# Surrogate-model predictions (not simulated directly)

[ML-HSE06+SOC] junction between Ga0.0625In0.9375As and AlP (substrate: InAs(001)) (remark: this method failed a lab check): conduction band offset (second layer relative to the first layer) = 0.49 eV